Machine-learning estimates for known or invented materials (not calculations).

We ran ML-r2SCAN on MgTiAl2 in P4/mmm and found that its imaginary dielectric function ε2(633 nm) is 22.9.
We ran ML-r2SCAN+U on Co7O12P2 in Imma and found that its separation of the two highest valence bands in the VBM spin channel is 0.010 eV.
We ran ML-r2SCAN on Sc2Ga3Sn3 in Pmmm (remark: probably metallic, and in good metals electrons carry most of the heat) and found that its κL,min is 0.532 W/mK.
We ran ML-r2SCAN on Ba2Cu(AsO4)2 in C2/m and found that its electron effective mass along c is 11.4 m_e.
We ran ML-r2SCAN on Zn3Ga2Zr in P6/mmm and found that its reflectance at 650 nm is 57.1 %.
We ran ML-r2SCAN+rVV10 and r2SCAN on Rb7CsGe8H24 in R3m and found that its electron Fröhlich coupling constant is 3.13.
When Ga4ZnPd2Ca in R-3m is calculated with ML-r2SCAN, the lowest-energy plasmon is 13.3 eV.
We ran ML-r2SCAN+U on NiPd(BO3)2 in R-3 and found that its gap to the next-higher conduction band in the same spin channel is 0.03 eV.
We ran ML-r2SCAN+rVV10 on BaMgSn4As6Ru in Cm and found that its ε″ (interband, 0.75 eV) is 6.8.
When CaSb2F12 in P-1 is calculated with ML-r2SCAN+rVV10 and r2SCAN, the total IR intensity is 2846 km/mol.
When Hf4Ni2PtSe5S in Fd-3m is calculated with ML-r2SCAN, the heat of formation with spin-orbit effects included is -1.19 eV per atom.
We ran ML-r2SCAN shifted to the HSE06 gap on MgLi4SeO6 in C2 and found that its index of refraction at 589 nm is 1.79.
When Ta2PbPS2 in I-42m is calculated with ML-r2SCAN, the calculated density is 9.3 g/cc.
We ran ML-r2SCAN on MnYS4 in P-31m and found that its magnetisation μ0M is 0.235 T.
When AlBi3S6 in P-4m2 is calculated with ML-r2SCAN, the stiffness coefficient c12 is 35 GPa.
When Ta2BiSr2BaNa3 in Amm2 is calculated with ML-r2SCAN+rVV10, the E_coh (SOC) is 2.94 eV per atom.
When Ir4RuFe5 in Pc is calculated with ML-r2SCAN, the worst-axis resistivity scaling figure of merit ρ0 × λ is 29.5 ×10⁻¹⁶ Ω m².
We ran ML-HSE06 on Fe22Zn7O40 in Cm and found that its refractive index anisotropy (Δn) is 0.049.
We ran ML-r2SCAN on Ir9NiMg2 in P4/mmm and found that its predicted Eg (with SOC) is 0.00 eV.
We ran ML-r2SCAN on Be5Mg15Ca3SrAs16 in P-3m1 and found that its mh* along c is 0.77 m_e.
When Sr2CaO3 in Imm2 is calculated with ML-r2SCAN, the maximum longitudinal piezoelectric coefficient e33* is 0.85 C m⁻².
When Ir(001) on Ta2Si(112) (CuAl2 structure) is calculated with ML-r2SCAN+rVV10 (remark: this method failed a lab check), the Young contact angle θY is 47 degrees.
When B2AsP (100) in P-4m2 (from the bulk band edges) is calculated with ML-HSE06, the electron affinity (EA) is 3.91 eV.
When CaHfPd2Ga2 in P-3m1 is calculated with ML-r2SCAN, the resistivity–mean free path product along the best axis is 11.2 ×10⁻¹⁶ Ω m².